Estimated by a model fitted to DFT

CuAu-I-type MnPt(101)/antifluorite Ir₂P(110) / ML-estimated r2SCAN+rVV10 / interfacial work of separation 3.6 J/m^2
cubic LaTe(100)/face-centered cubic Pt(110) / ML-estimated r2SCAN+rVV10 / interfacial work of separation 3.1 J/m^2
orthorhombic CdP₂(100)/cubic SiGe(110) / ML-estimated r2SCAN+rVV10 / interfacial work of separation 1.3 J/m^2
orthorhombic ZrTe₅(010)/trigonal La₂O₂Se(0001) / ML-estimated r2SCAN+rVV10 (remark: this method failed a lab check: work of separation) / interfacial work of separation 0.3 J/m^2
tetragonal ZnGa₂Te₄(100)/ReO3-type UO₃(100) / ML-estimated r2SCAN+rVV10 / interfacial work of separation 0.4 J/m^2
Pnma CoB(001) on R-3c ScBO3(10-11) / ML-estimated r2SCAN+rVV10 (remark: this method failed a lab check: work of separation) / interfacial work of separation 1.1 J/m^2
rhombohedral MoB₂(10-14)/monoclinic HfSe₃(101) / ML-estimated r2SCAN+rVV10 (remark: this method failed a lab check: work of separation) / interfacial work of separation 1.2 J/m^2
trigonal SiTe₂(0001)/rhombohedral Bi₂Te₃(0001) / ML-estimated r2SCAN+rVV10 (remark: this method failed a lab check: work of separation) / interfacial work of separation 0.2 J/m^2
cubic Ir(111)/hexagonal LiPd(10-10) / ML-estimated r2SCAN+rVV10 / interfacial work of separation 3.8 J/m^2
P63/mmc Ti2GaC(0001) on Pm-3m Ti3AlN(110) / ML-estimated r2SCAN+rVV10 / interfacial work of separation 3.8 J/m^2
hexagonal GaN(11-20)/orthorhombic antiperovskite Ba₃GeO(010) / ML-estimated r2SCAN+rVV10 / interfacial work of separation 1.1 J/m^2
tetragonal Ta₅Si₃(101)/orthorhombic BiTaO₄(010) / ML-estimated r2SCAN+rVV10 (remark: this method failed a lab check: work of separation) / interfacial work of separation 2.7 J/m^2
tetragonal Si₃Ge(110) [diamond structure (100)]/trigonal CaI₂(0001) / ML-estimated r2SCAN+rVV10 / interfacial work of separation 0.2 J/m^2
CsCl-type TbMg(110)/cubic Laves phase YPt₂(110) / ML-estimated r2SCAN+rVV10 / interfacial work of separation 3.2 J/m^2
P-3m1 Sb2Te(0001) on P2/c NiWO4(120) / ML-estimated r2SCAN+rVV10 (remark: this method failed a lab check: work of separation) / interfacial work of separation 0.5 J/m^2
cubic MgAg(111)/face-centered cubic Pd(111) / ML-estimated r2SCAN+rVV10 / interfacial work of separation 3.3 J/m^2
orthorhombic V₃B₄(001)/hexagonal NbN(10-10) / ML-estimated r2SCAN+rVV10 / interfacial work of separation 5.4 J/m^2
cubic BaTe(100)/rhombohedral GaBO₃(10-14) / ML-estimated r2SCAN+rVV10 / interfacial work of separation 0.5 J/m^2
cubic AlAs(110)/cubic PtP₂(110) / ML-estimated r2SCAN+rVV10 / interfacial work of separation 1.8 J/m^2
cubic Laves phase YPt₂(110)/B3 BeTe(110) / ML-estimated r2SCAN+rVV10 (remark: this method failed a lab check: work of separation) / interfacial work of separation 1.5 J/m^2
C2/c SnNb2O6(100) on P3221 SiO2(10-10) / ML-estimated r2SCAN+rVV10 / interfacial work of separation 2 J/m^2
Ag(001) bonded to Ti-terminated Ti₅Si₃(10−11) (Mn5Si3 structure) / ML-estimated r2SCAN+rVV10 (remark: this method has passed no lab check, and failed one on pairs that react) / interfacial work of separation 2.7 J/m^2
tetragonal ZrS(001)/orthorhombic CuSe₂(010) / ML-estimated r2SCAN+rVV10 / interfacial work of separation 0.6 J/m^2
D88 Ti₅Si₃(10-10)/hexagonal Nd₂O₃(0001) / ML-estimated r2SCAN+rVV10 (remark: this method failed a lab check: work of separation) / interfacial work of separation 2.1 J/m^2
Al(001) bonded to In₂O₃(0001) (corundum structure) / ML-estimated r2SCAN+rVV10 (remark: this method failed a lab check: a work of adhesion's change between two substrates) / interfacial work of separation 2.4 J/m^2
P-3m1 CaMg2Bi2(0001) on F-43m InSb(111)B / ML-estimated r2SCAN+rVV10 / interfacial work of separation 1 J/m^2
rhombohedral Ni₃S₂(21-31)/cubic PtSn₂(111) / ML-estimated r2SCAN+rVV10 / interfacial work of separation 0.8 J/m^2
tetragonal Hf₂Si(211)/cubic KBr(100) / ML-estimated r2SCAN+rVV10 (remark: this method failed a lab check: work of separation) / interfacial work of separation 0.5 J/m^2
R3m MoS2(0001) on Fdd2 PdF4(100) / ML-estimated r2SCAN+rVV10 / interfacial work of separation 0.6 J/m^2
Pm-3m NdZn(100) on P4/nmm PbBrF(001) / ML-estimated r2SCAN+rVV10 (remark: this method failed a lab check: work of separation) / interfacial work of separation 1.3 J/m^2
orthorhombic ZnGeN₂(100)/trigonal CaCd₂P₂(10-11) / ML-estimated r2SCAN+rVV10 / interfacial work of separation 1.2 J/m^2
V(110) bonded to Mo-terminated Mo₃Si(110) (A15 structure) / ML-estimated r2SCAN+rVV10 (remark: this method has passed no lab check, and failed one on pairs that react) / interfacial work of separation 5.4 J/m^2